Surrogate-model predictions

Calculations on trigonal Sb2Te(0001) on a rhombohedral CrBr3(0001) substrate with surrogate r²SCAN+rVV10 (remark: this method failed a lab check: work of separation) yield a work of separation of 0.24 J/m².
With surrogate r²SCAN+rVV10, we obtain for orthorhombic IrSi(101) on a cubic LiZn(110) substrate a work of separation of 2.62 J/m².
Calculations on cubic Ge(100) on a monoclinic SrBiO3(010) substrate with surrogate r²SCAN+rVV10 yield a work of separation of 1.94 J/m².
With surrogate r²SCAN+rVV10, we obtain for orthorhombic Cr3C2(001) on a cubic ZnRh2O4(100) substrate (remark: this method failed a lab check: work of separation) a work of separation of 4.03 J/m².
Calculations on cubic Cu3TaS4(110) on an orthorhombic BaAu2P4(001) substrate with surrogate r²SCAN+rVV10 yield a work of separation of 0.89 J/m².
Calculations on Ir(001)/SrF2(110) with surrogate r²SCAN+rVV10 (remark: this method failed a lab check: a work of adhesion's change between two substrates) yield a work of separation of 0.58 J/m².
Calculations on tetragonal Ta2Se(001) on an orthorhombic V3B4(001) substrate with surrogate r²SCAN+rVV10 yield a work of separation of 1.78 J/m².
Calculations on Cmcm TiSi2(010) on P-4m2 CdZnTe2(112) [zincblende (110)] with surrogate r²SCAN+rVV10 (remark: this method failed a lab check: work of separation) yield a work of separation of 1.21 J/m².
With surrogate r²SCAN+rVV10, we obtain for V(110)/MoB2(01−12) (remark: this method has passed no lab check, and failed one on pairs that react) a work of separation of 5.36 J/m².
With surrogate r²SCAN+rVV10, we obtain for cubic Fe3Al(100) on a cubic SmRh(100) substrate a work of separation of 4.25 J/m².
With surrogate r²SCAN+rVV10, we obtain for hexagonal Ta3AlC2(0001) on a cubic ThGe(100) substrate a work of separation of 3.24 J/m².
Calculations on cubic ScS(100) on a cubic LaNi2(110) substrate with surrogate r²SCAN+rVV10 yield a work of separation of 1.83 J/m².
With surrogate r²SCAN+rVV10, we obtain for rhombohedral LaAlO3(10-14) on a tetragonal Si3Ge(112) [diamond structure (110)] substrate a work of separation of 2.09 J/m².
Calculations on cubic Al(100) on a hexagonal SrTa4O11(10-12) substrate with surrogate r²SCAN+rVV10 (remark: this method failed a lab check: work of separation) yield a work of separation of 1.36 J/m².
With surrogate r²SCAN+rVV10, we obtain for orthorhombic Y4C5(010) on a rhombohedral NaInS2(10-11) substrate (remark: this method failed a lab check: work of separation) a work of separation of 1.77 J/m².
Calculations on orthorhombic W2C(101) on a cubic InTe(110) substrate with surrogate r²SCAN+rVV10 yield a work of separation of 2.25 J/m².
With surrogate r²SCAN+rVV10, we obtain for cubic Fe(100) on a cubic SrPd2(111) substrate a work of separation of 1.78 J/m².
Calculations on cubic FeCo(110) on a cubic AuZn(111) substrate with surrogate r²SCAN+rVV10 yield a work of separation of 2.99 J/m².
Calculations on cubic Cu(110) on a rhombohedral Fe2O3(0001) substrate with surrogate r²SCAN+rVV10 (remark: this method failed a lab check: work of separation) yield a work of separation of 2.15 J/m².
With surrogate r²SCAN+rVV10, we obtain for cubic InAs(110) on a rhombohedral RbErO2(10-14) substrate a work of separation of 0.5 J/m².
With surrogate r²SCAN+rVV10, we obtain for cubic ScRh3(100) on a tetragonal TiAlN2(001) [rock salt (100)] substrate a work of separation of 3.75 J/m².
With surrogate r²SCAN+rVV10, we obtain for hexagonal Co(0001) on a tetragonal SrCu2O2(101) substrate (remark: this method failed a lab check: work of separation) a work of separation of 0.98 J/m².
Calculations on trigonal SrGeTeO6(11-22) on a cubic AlSb(111)A substrate with surrogate r²SCAN+rVV10 yield a work of separation of 2.15 J/m².
With surrogate r²SCAN+rVV10, we obtain for F-43m AlSb(110) on Cmcm DyCl3(001) a work of separation of 0.3 J/m².